Rough figures, taken from calculations and perturbed at random

{"compound": "molybdenite (MoS2)", "space_group": "P63/mmc", "system": "P substituting for S adjacent to F at a site normally held by S", "method": "approximate HSE06", "thermodynamic charge transition level (0/-1) from the valence band [eV]": 1.09}
{"compound": "β-Si3N4", "system": "complex of substitutional C on the N sublattice and interstitial O", "method": "approximate HSE06", "(+1/0) level measured from the valence band maximum [eV]": 1.19}
{"compound": "wurtzite BeO", "space_group": "P63mc", "system": "B on Be's site next to Li on Be's site", "method": "approximate HSE06", "remark": "some electrons of B_Be–Li_Be(-4) may be the host's own; B_Be–Li_Be(-4) may not be converged; B_Be–Li_Be(-6) can rearrange into a lower defect; some electrons of B_Be–Li_Be(-6) may be the host's own; B_Be–Li_Be(-6) may not be converged", "-4/-6 thermodynamic level (from VBM) [eV]": 9.1}
{"compound": "monoclinic HfO2", "space_group": "P21/c", "system": "one S atom in place of a host O atom in the first coordination shell of an empty O lattice site", "method": "approximate HSE06", "remark": "a level of S_O–v_O may be missing", "+1/0 thermodynamic level (from VBM) [eV]": 4.48}
{"compound": "wurtzite AlN", "system": "Li on Al's site next to Mg on Al's site", "method": "approximate HSE06", "transition level for -1/-2 relative to the VBM [eV]": 1.3}
{"compound": "zinc-blende ZnSe", "space_group": "F-43m", "system": "nearest-neighbour configuration of the V_Se defect and the Se vacancy", "method": "approximate HSE06", "transition level above valence band (+4/+2) [eV]": 1.08}
{"compound": "anatase TiO2", "system": "nearest-neighbor pair of a H atom at an interstitial site and an Y atom occupying a Ti site", "method": "approximate HSE06", "transition level for +1/0 relative to the VBM [eV]": 0.87}
{"compound": "monoclinic ZrO2", "system": "nearest-neighbor pair of Ge at a Zr site and C on the O site", "method": "approximate HSE06", "remark": "the host may rearrange around C_O–Ge_Zr(+6); C_O–Ge_Zr(+6) may not be converged", "(+6/+4) level measured from the valence band maximum [eV]": 1.31}
{"compound": "diamond-cubic Ge", "space_group": "Fd-3m", "system": "C-on-Ge substitution and N at a site normally held by Ge side by side", "method": "approximate HSE06", "ε(-2/-3) referenced to the valence band edge [eV]": -0.01}
{"compound": "zinc-blende InP", "system": "In vacancy", "method": "approximate HSE06", "remark": "v_In can rearrange into a lower defect", "transition level for -1/-2 relative to the VBM [eV]": 0.99}
{"compound": "4H-SiC", "system": "Si vacancy beside F in place of one C atom", "method": "approximate HSE06", "(0/-1) level measured from the valence band maximum [eV]": 1.77}
{"compound": "α-Al2O3", "system": "substitutional fluorine on the oxygen sublattice next to nitrogen on the oxygen site", "method": "approximate HSE06", "+3/+2 ionization level above the VBM [eV]": 0.59}
{"compound": "hafnon, HfSiO4", "system": "B_Si-B_Si complex", "method": "approximate HSE06", "remark": "the host may rearrange around B_Si–B_Si(+1); a lower state of B_Si–B_Si(+1) may be missing", "thermodynamic +1/-2 level above the valence band [eV]": 1.65}
{"compound": "zinc-blende GaP", "system": "Cd on Ga's site next to Mg on Ga's site", "method": "approximate HSE06", "energy of the -1/-2 transition above the valence band top [eV]": 0.64}
{"compound": "zinc-blende SiGe", "space_group": "F-43m", "system": "complex of a Sb_Si substitution and a Ge vacancy, an ordered alloy", "method": "approximate HSE06", "remark": "Sb_Si–v_Ge(+1) can rearrange into a lower defect; Sb_Si–v_Ge(0) can rearrange into a lower defect; Sb_Si–v_Ge can rearrange into a lower defect; at or just beyond a band edge in HSE06", "transition level for +1/0 relative to the VBM [eV]": -0.31}
{"compound": "diamond", "system": "Be at a site normally held by C adjacent to an empty C lattice site", "method": "approximate HSE06", "-1/-2 thermodynamic level (from VBM) [eV]": 2.38}